Within ML-r2SCAN with HSE06 band edges, Si(001) contacted by TiZn2, with As segregated at the interface (remark: this method failed a lab check) is found to have a Schottky barrier height for electrons of 0.28 eV. Within ML-r2SCAN with HSE06 band edges, AlGaN2(10-10) contacted by NbS (remark: this method failed a lab check) is found to have a Schottky barrier height for electrons of 1.66 eV. Within ML-r2SCAN with HSE06 band edges, ZnSe(001) contacted by V3Pd (remark: this method failed a lab check) is found to have a Schottky barrier height for electrons of 1.30 eV. Ge(111) contacted by TaV2 was studied in ML-r2SCAN with HSE06 band edges (remark: this method failed a lab check), where its Schottky barrier height for electrons equals 0.55 eV. H-terminated diamond(110) contacted by In was studied in ML-r2SCAN with HSE06 band edges (remark: this method failed a lab check), where its Schottky barrier height for electrons equals 4.91 eV. Within ML-r2SCAN with HSE06 band edges, FeB4 on AlGaN2(10-10) (remark: this method failed a lab check) is found to have a Schottky barrier height for electrons of 1.61 eV. c-BN(001) contacted by ErAs was studied in ML-r2SCAN with HSE06 band edges (remark: this method failed a lab check; 4f levels left out), where its Schottky barrier height for electrons equals 3.68 eV. InGaP2(001) contacted by RhGa was studied in ML-r2SCAN with HSE06 band edges (remark: this method failed a lab check), where its Schottky barrier height for electrons equals 0.87 eV. H-terminated diamond(001) contacted by TiOs was studied in ML-r2SCAN with HSE06 band edges (remark: this method failed a lab check), where its Schottky barrier height for electrons equals 4.65 eV. Re2P on Si(001), with segregated Pt was studied in ML-r2SCAN with HSE06 band edges (remark: this method failed a lab check), where its Schottky barrier height for electrons equals 0.67 eV. ZnTe(001) contacted by AuGa2 was studied in ML-r2SCAN with HSE06 band edges (remark: this method failed a lab check), where its Schottky barrier height for electrons equals 1.13 eV. SiGe(001) contacted by VSn2 was studied in ML-r2SCAN with HSE06 band edges (remark: this method failed a lab check), where its Schottky barrier height for electrons equals 0.78 eV. Within ML-r2SCAN with HSE06 band edges, 3C-SiC(001) contacted by Pt2Sn3 (remark: this method failed a lab check) is found to have a Schottky barrier height for electrons of 0.70 eV. Within ML-r2SCAN with HSE06 band edges, CuGa2 on InGaP2(001) (remark: this method failed a lab check) is found to have a Schottky barrier height for electrons of 0.94 eV. ZnSe(110) contacted by RhGa was studied in ML-r2SCAN with HSE06 band edges (remark: this method failed a lab check), where its Schottky barrier height for electrons equals 1.00 eV. AlGaN2(10-10) contacted by TiCo2 was studied in ML-r2SCAN with HSE06 band edges (remark: this method failed a lab check), where its Schottky barrier height for electrons equals 1.71 eV.